Machine-learning estimates for possibly hypothetical materials (not first-principles results)

Within ML-r2SCAN+rVV10, amorphous C73Te27 oxide (remark: a learned potential made the glass) is found to have a ρ of 3.99 g/cm^3. Within ML-DFT-r2SCAN, GaP(110) with a TiP overlayer is found to have a specific interface energy γi of 1.31 J/m². SnAl5Mg5 in P-6m2 was studied in ML-PBEsol + SOC, where its resistivity ρ at 300 K equals 18.2 μΩ·cm. Ag2Hf2Cs2Te3Se3 in Pmma was studied in ML-DFT-r2SCAN, where its r2SCAN-calculated ε_inf equals 7.73. β-Al1.5In0.25Ga0.25O3/β-Al0.25In0.5Ga1.25O3 on β-Al0.25Ga1.75O3(−201) was studied in an ML model of a dielectric-dependent hybrid + SOC (remark: this method failed a lab check), where its conduction band lineup (β-Al0.25In0.5Ga1.25O3 measured from β-Al1.5In0.25Ga0.25O3) equals -1.05 eV. Within ML-DFT-r2SCAN, K2Y2O7B2 in P2_1/c is found to have a rigidity modulus of 43.3 GPa. NbSr on an a-HfO2 substrate was studied in ML-DFT-r2SCAN (remark: a learned potential made the glass; this method failed a lab check), where its effective metal work function equals 3.23 eV. a NaAlF4(010)/SnO2(100) stack was studied in ML-r2SCAN+rVV10 with HSE06 band edges, where its valence band lineup (NaAlF4 measured from SnO2) equals -0.68 eV. the interface of SrZrO3 with SrSnO3, strained to Ca0.5Pb0.5Zr0.5Ge0.5O3 (001) was studied in an ML model of a dielectric-dependent hybrid + SOC (remark: this method failed a lab check), where its conduction band lineup (SrSnO3 measured from SrZrO3) equals -1.65 eV. Mo substituting for Ti in SnTiO4 in I4_1md was studied in ML-DFT-HSE06 (remark: further charges may be stable), where its donor level (+1/0) above Ev equals 2.46 eV. KYS2(10-14)/NbB2(10-11) was studied in ML-r2SCAN+rVV10 (remark: this method failed a lab check), where its work of separation per unit area equals 0.98 J/m². Within ML-DFT-r2SCAN, a pair of Sc_Si and Si_Sc antisite defects in Sc3Si in P-4m2 (charge: 0) is found to have a formation energy of a close antisite pair of 2.73 eV. the (2 0 1) Zn2Pd3Ti surface in P4/mmm was studied in ML-DFT-r2SCAN, where its CH3 adsorption energy (r2SCAN) equals 0.28 eV. NiSi2(111)/cubic CuI(110) was studied in ML-r2SCAN+rVV10 (remark: this method failed a lab check), where its work of separation per unit area equals 0.62 J/m². GaMn4Ta3 in P4/mmm was studied in ML-DFT-r2SCAN, where its plasma frequency equals 3.29 eV. Within ML-DFT-r2SCAN, In2C in Cmmm is found to have an estimated bandgap energy of 0.00 eV.